Formula	Functional	Remark	Result
AlSb/InAs0.875Sb0.125 on MgSe0.1875Te0.8125(110)	ML-HSE06+SOC	this method failed a lab check	CBO (InAs<sub>0.875</sub>Sb<sub>0.125</sub> − AlSb) -1.6 eV
In<sub>0.25</sub>Al<sub>0.125</sub>Ga<sub>0.625</sub>As/Al<sub>0.875</sub>In<sub>0.125</sub>As interface on AlAs<sub>0.1875</sub>P<sub>0.8125</sub>(001)	ML-HSE06+SOC	this method failed a lab check	CBO (In<sub>0.125</sub>Al<sub>0.875</sub>As − In<sub>0.25</sub>Al<sub>0.125</sub>Ga<sub>0.625</sub>As) -0.1 eV
indium phosphide/Al<sub>0.25</sub>In<sub>0.75</sub>As interface on InP(110)	ML-HSE06+SOC	this method failed a lab check	CBO (In<sub>0.75</sub>Al<sub>0.25</sub>As − InP) -0.1 eV
Zn0.8125Mg0.1875S0.1875Se0.8125/Si on Ge(110)	ML-HSE06+SOC	this method failed a lab check	CBO (Si − Zn<sub>0.8125</sub>Mg<sub>0.1875</sub>S<sub>0.1875</sub>Se<sub>0.8125</sub>) -0.3 eV
In<sub>0.3125</sub>Ga<sub>0.6875</sub>As<sub>0.1875</sub>Sb<sub>0.8125</sub>/indium phosphide interface on GaSb(110)	ML-HSE06+SOC	this method failed a lab check	CBO (InP − In<sub>0.3125</sub>Ga<sub>0.6875</sub>As<sub>0.1875</sub>Sb<sub>0.8125</sub>) -0.4 eV
Al0.5Ga0.5As0.125P0.875/Ge on Si0.75Ge0.25(001)	ML-HSE06+SOC	this method failed a lab check	CBO (Ge − Al<sub>0.5</sub>Ga<sub>0.5</sub>As<sub>0.125</sub>P<sub>0.875</sub>) 0.2 eV
Ga<sub>0.1875</sub>In<sub>0.8125</sub>As/Al<sub>0.375</sub>In<sub>0.625</sub>P interface on InP(001)	ML-HSE06+SOC	this method failed a lab check	CBO (In<sub>0.625</sub>Al<sub>0.375</sub>P − In<sub>0.8125</sub>Ga<sub>0.1875</sub>As) 0.9 eV
In<sub>0.125</sub>Al<sub>0.5625</sub>Ga<sub>0.3125</sub>As/germanium interface on InP(001)	ML-HSE06+SOC	this method failed a lab check	CBO (Ge − In<sub>0.125</sub>Al<sub>0.5625</sub>Ga<sub>0.3125</sub>As) -0.5 eV
InP/Hg0.1875Cd0.8125Se on InP(001)	ML-HSE06+SOC	this method failed a lab check	CBO (Hg<sub>0.1875</sub>Cd<sub>0.8125</sub>Se − InP) -0.5 eV
Hg0.625Cd0.375Se0.3125Te0.6875/Cd0.75Mg0.25Te on Cd0.8125Mg0.1875Te(001)	ML-HSE06+SOC	this method failed a lab check	CBO (Cd<sub>0.75</sub>Mg<sub>0.25</sub>Te − Hg<sub>0.625</sub>Cd<sub>0.375</sub>Se<sub>0.3125</sub>Te<sub>0.6875</sub>) 1.2 eV
cadmium selenide/Zn<sub>0.5625</sub>Mg<sub>0.4375</sub>S<sub>0.4375</sub>Te<sub>0.5625</sub> interface on GaSb(110)	ML-HSE06+SOC	this method failed a lab check	CBO (Zn<sub>0.5625</sub>Mg<sub>0.4375</sub>S<sub>0.4375</sub>Te<sub>0.5625</sub> − CdSe) 0.9 eV
CdS0.8125Se0.1875/In0.25Al0.75As0.625Sb0.375 on GaSb(001)	ML-HSE06+SOC	this method failed a lab check	CBO (In<sub>0.25</sub>Al<sub>0.75</sub>As<sub>0.625</sub>Sb<sub>0.375</sub> − CdS<sub>0.8125</sub>Se<sub>0.1875</sub>) 0.8 eV
AlAs0.25P0.3125Sb0.4375/In0.0625Al0.0625Ga0.875As on InP(001)	ML-HSE06+SOC	this method failed a lab check	CBO (In<sub>0.0625</sub>Al<sub>0.0625</sub>Ga<sub>0.875</sub>As − AlAs<sub>0.25</sub>P<sub>0.3125</sub>Sb<sub>0.4375</sub>) -0.4 eV
aluminum antimonide/Ga<sub>0.25</sub>In<sub>0.75</sub>P interface on InP(001)	ML-HSE06+SOC	this method failed a lab check	CBO (In<sub>0.75</sub>Ga<sub>0.25</sub>P − AlSb) -0.5 eV
Al0.5625Ga0.4375Sb/GaAs0.875P0.125 on GaAs(001)	ML-HSE06+SOC	this method failed a lab check	CBO (GaAs<sub>0.875</sub>P<sub>0.125</sub> − Al<sub>0.5625</sub>Ga<sub>0.4375</sub>Sb) 0.0 eV
AlSb<sub>0.1875</sub>As<sub>0.8125</sub>/Ga<sub>0.9375</sub>In<sub>0.0625</sub>As interface on In<sub>0.25</sub>Ga<sub>0.75</sub>As(001)	ML-HSE06+SOC	this method failed a lab check	CBO (In<sub>0.0625</sub>Ga<sub>0.9375</sub>As − AlAs<sub>0.8125</sub>Sb<sub>0.1875</sub>) -0.4 eV
Ga<sub>0.375</sub>In<sub>0.625</sub>P/Al<sub>0.5625</sub>In<sub>0.4375</sub>As interface on Ge<sub>0.90625</sub>Sn<sub>0.09375</sub>(001)	ML-HSE06+SOC	this method failed a lab check	CBO (In<sub>0.4375</sub>Al<sub>0.5625</sub>As − In<sub>0.625</sub>Ga<sub>0.375</sub>P) 0.2 eV
In<sub>0.25</sub>Ga<sub>0.75</sub>As<sub>0.9375</sub>P<sub>0.0625</sub>/Ga<sub>0.5</sub>In<sub>0.5</sub>P interface on AlAs(001)	ML-HSE06+SOC	this method failed a lab check	CBO (In<sub>0.5</sub>Ga<sub>0.5</sub>P − In<sub>0.25</sub>Ga<sub>0.75</sub>As<sub>0.9375</sub>P<sub>0.0625</sub>) 0.4 eV
Al<sub>0.4375</sub>In<sub>0.5625</sub>Sb/ZnTe<sub>0.5625</sub>Se<sub>0.4375</sub> interface on GaSb(110)	ML-HSE06+SOC	this method failed a lab check	CBO (ZnSe<sub>0.4375</sub>Te<sub>0.5625</sub> − In<sub>0.5625</sub>Al<sub>0.4375</sub>Sb) -0.3 eV
Al<sub>0.375</sub>In<sub>0.625</sub>P/In<sub>0.4375</sub>Al<sub>0.5625</sub>As<sub>0.375</sub>P<sub>0.625</sub> interface on In<sub>0.0625</sub>Al<sub>0.9375</sub>As(001)	ML-HSE06+SOC	this method failed a lab check	CBO (In<sub>0.4375</sub>Al<sub>0.5625</sub>As<sub>0.375</sub>P<sub>0.625</sub> − In<sub>0.625</sub>Al<sub>0.375</sub>P) -0.1 eV
InP<sub>0.5625</sub>As<sub>0.4375</sub>/Cd<sub>0.625</sub>Mg<sub>0.375</sub>S<sub>0.6875</sub>Se<sub>0.25</sub>Te<sub>0.0625</sub> interface on GaAs<sub>0.375</sub>Sb<sub>0.625</sub>(001)	ML-HSE06+SOC	this method failed a lab check	CBO (Cd<sub>0.625</sub>Mg<sub>0.375</sub>S<sub>0.6875</sub>Se<sub>0.25</sub>Te<sub>0.0625</sub> − InAs<sub>0.4375</sub>P<sub>0.5625</sub>) 0.4 eV
GaP<sub>0.1875</sub>As<sub>0.8125</sub>/Ga<sub>0.75</sub>In<sub>0.25</sub>As interface on InP(001)	ML-HSE06+SOC	this method failed a lab check	CBO (In<sub>0.25</sub>Ga<sub>0.75</sub>As − GaAs<sub>0.8125</sub>P<sub>0.1875</sub>) -0.3 eV
GaSb<sub>0.4375</sub>As<sub>0.5625</sub>/Zn<sub>0.25</sub>Mg<sub>0.75</sub>Se<sub>0.0625</sub>Te<sub>0.9375</sub> interface on InP(001)	ML-HSE06+SOC	this method failed a lab check	CBO (Zn<sub>0.25</sub>Mg<sub>0.75</sub>Se<sub>0.0625</sub>Te<sub>0.9375</sub> − GaAs<sub>0.5625</sub>Sb<sub>0.4375</sub>) 0.8 eV
Ga<sub>0.0625</sub>Al<sub>0.9375</sub>As/gallium phosphide interface on Si<sub>0.25</sub>Ge<sub>0.75</sub>(001)	ML-HSE06+SOC	this method failed a lab check	CBO (GaP − Al<sub>0.9375</sub>Ga<sub>0.0625</sub>As) -0.1 eV
Al<sub>0.125</sub>In<sub>0.875</sub>As/Hg<sub>0.0625</sub>Zn<sub>0.75</sub>Cd<sub>0.1875</sub>S<sub>0.25</sub>Se<sub>0.75</sub> interface on In<sub>0.125</sub>Al<sub>0.875</sub>As(001)	ML-HSE06+SOC	this method failed a lab check	CBO (Hg<sub>0.0625</sub>Zn<sub>0.75</sub>Cd<sub>0.1875</sub>S<sub>0.25</sub>Se<sub>0.75</sub> − In<sub>0.875</sub>Al<sub>0.125</sub>As) 0.3 eV
In0.3125Ga0.6875P/Si0.78125Ge0.21875 on GaAs(001)	ML-HSE06+SOC	this method failed a lab check	CBO (Si<sub>0.78125</sub>Ge<sub>0.21875</sub> − In<sub>0.3125</sub>Ga<sub>0.6875</sub>P) -0.7 eV
Sn<sub>0.125</sub>Ge<sub>0.875</sub>/InP<sub>0.6875</sub>As<sub>0.3125</sub> interface on In<sub>0.375</sub>Ga<sub>0.625</sub>P(110)	ML-HSE06+SOC	this method failed a lab check	CBO (InAs<sub>0.3125</sub>P<sub>0.6875</sub> − Ge<sub>0.875</sub>Sn<sub>0.125</sub>) 0.0 eV
GaAs0.875P0.125/ZnSe on GaAs(001)	ML-HSE06+SOC	this method failed a lab check	CBO (ZnSe − GaAs<sub>0.875</sub>P<sub>0.125</sub>) 0.0 eV
Ga<sub>0.125</sub>In<sub>0.875</sub>As/Cd<sub>0.5</sub>Mg<sub>0.5</sub>S<sub>0.3125</sub>Se<sub>0.3125</sub>Te<sub>0.375</sub> interface on InP(001)	ML-HSE06+SOC	this method failed a lab check	CBO (Cd<sub>0.5</sub>Mg<sub>0.5</sub>S<sub>0.3125</sub>Se<sub>0.3125</sub>Te<sub>0.375</sub> − In<sub>0.875</sub>Ga<sub>0.125</sub>As) 0.8 eV
AlAs0.6875P0.3125/Si0.375Ge0.625 on InP(110)	ML-HSE06+SOC	this method failed a lab check	CBO (Si<sub>0.375</sub>Ge<sub>0.625</sub> − AlAs<sub>0.6875</sub>P<sub>0.3125</sub>) -0.4 eV
Al<sub>0.3125</sub>In<sub>0.6875</sub>As/Al<sub>0.25</sub>Ga<sub>0.75</sub>P<sub>0.5</sub>Sb<sub>0.5</sub> interface on GaAs(001)	ML-HSE06+SOC	this method failed a lab check	CBO (Al<sub>0.25</sub>Ga<sub>0.75</sub>P<sub>0.5</sub>Sb<sub>0.5</sub> − In<sub>0.6875</sub>Al<sub>0.3125</sub>As) 0.4 eV
InAs/In0.125Ga0.875As0.3125Sb0.6875 on AlAs0.625Sb0.375(001)	ML-HSE06+SOC	this method failed a lab check	CBO (In<sub>0.125</sub>Ga<sub>0.875</sub>As<sub>0.3125</sub>Sb<sub>0.6875</sub> − InAs) 0.7 eV